Surrogate-model predictions

| formula | method | remark | result |
|---|---|---|---|
| Pnma SrCaSi(001) on P42/mnm ZnF2(100) | surrogate r²SCAN+rVV10 | - | work of interfacial separation 1.94 J/m2 |
| orthorhombic Ba$_{2}$ZnSb$_{2}$ (110)/hexagonal CdS (10$\bar{1}$0) interface | surrogate r²SCAN+rVV10 | - | work of interfacial separation 0.6 J/m2 |
| Pm-3m Cu3Au(110) on I4/mmm Hf3Te2(001) | surrogate r²SCAN+rVV10 | - | work of interfacial separation 0.99 J/m2 |
| monoclinic MoO$_{2}$ (100)/chalcopyrite ZnSnSb$_{2}$ (110) interface | surrogate r²SCAN+rVV10 | this method failed a lab check: work of separation | work of interfacial separation 0.78 J/m2 |
| hexagonal NdGa$_{2}$ (10$\bar{1}$1)/hcp Lu (0001) interface | surrogate r²SCAN+rVV10 | - | work of interfacial separation 2.63 J/m2 |
| orthorhombic Ge$_{2}$ON$_{2}$ (110)/rhombohedral Ga$_{2}$O$_{3}$ (01$\bar{1}$2) interface | surrogate r²SCAN+rVV10 | - | work of interfacial separation 2.65 J/m2 |
| cubic NbC (100)/trigonal BaMg$_{2}$As$_{2}$ (0001) interface | surrogate r²SCAN+rVV10 | this method failed a lab check: work of separation | work of interfacial separation 0.92 J/m2 |
| rock-salt ThP (100)/cubic SrO (100) interface | surrogate r²SCAN+rVV10 | this method failed a lab check: work of separation | work of interfacial separation 0.68 J/m2 |
| LiGaO$_{2}$ (010) with an Au (001) overlayer | surrogate r²SCAN+rVV10 | this method failed a lab check: a work of adhesion's change between two substrates | work of separation (WoS) 0.96 J/m2 |
| cubic SrSe (100)/tetragonal K$_{2}$PdCl$_{4}$ (001) interface | surrogate r²SCAN+rVV10 | - | work of interfacial separation 0.25 J/m2 |
| hexagonal NiSb (10$\bar{1}$1)/hexagonal Sc$_{5}$Si$_{3}$ (10$\bar{1}$0) interface | surrogate r²SCAN+rVV10 | - | work of interfacial separation 3.16 J/m2 |
| α-Ga (111)/cubic TaC (100) interface | surrogate r²SCAN+rVV10 | - | work of interfacial separation 1.47 J/m2 |
| cubic Fe (110)/cubic GaP (100) interface | surrogate r²SCAN+rVV10 | this method failed a lab check: work of separation | work of interfacial separation 2.9 J/m2 |
| rhombohedral Zr$_{3}$O (0001)/AuCu3-type TmIn$_{3}$ (111) interface | surrogate r²SCAN+rVV10 | - | work of interfacial separation 3.02 J/m2 |
| monoclinic SrNb$_{2}$O$_{6}$ (011)/rhombohedral SbI$_{3}$ (0001) interface | surrogate r²SCAN+rVV10 | - | work of interfacial separation 0.32 J/m2 |
| D03 Fe$_{3}$Si (110)/cubic BeS (110) interface | surrogate r²SCAN+rVV10 | this method failed a lab check: work of separation | work of interfacial separation 1.24 J/m2 |
| orthorhombic AlO$_{2}$H (100)/monoclinic InGa$_{3}$N$_{4}$ (010) [wurtzite (11-20)] interface | surrogate r²SCAN+rVV10 | - | work of interfacial separation 1.11 J/m2 |
| cubic CsF (100)/tetragonal SnO$_{2}$ (100) interface | surrogate r²SCAN+rVV10 | - | work of interfacial separation 0.31 J/m2 |
| C2/m TaAs2(10-1) on P63/mmc Ru(10-10) | surrogate r²SCAN+rVV10 | - | work of interfacial separation 3.38 J/m2 |
| hexagonal Hf$_{5}$Ge$_{3}$ (10$\bar{1}$1)/antifluorite K$_{2}$Te (110) interface | surrogate r²SCAN+rVV10 | this method failed a lab check: work of separation | work of interfacial separation 0.91 J/m2 |
| tetragonal BaNb$_{4}$O$_{6}$ (001)/ε-Cu$_{15}$Si$_{4}$ (100) interface | surrogate r²SCAN+rVV10 | - | work of interfacial separation 1.37 J/m2 |
| hexagonal Zr$_{5}$Ge$_{3}$ (10$\bar{1}$0)/fcc Co (110) interface | surrogate r²SCAN+rVV10 | - | work of interfacial separation 3.82 J/m2 |
| aragonite-type NdBO$_{3}$ (101)/cubic C (100) interface | surrogate r²SCAN+rVV10 | - | work of interfacial separation 0.92 J/m2 |
| Al-terminated LiAlO$_{2}$ (101) with a CuAu (101) overlayer | surrogate r²SCAN+rVV10 | this method failed a lab check: a work of adhesion's change between two substrates | work of separation (WoS) 1.17 J/m2 |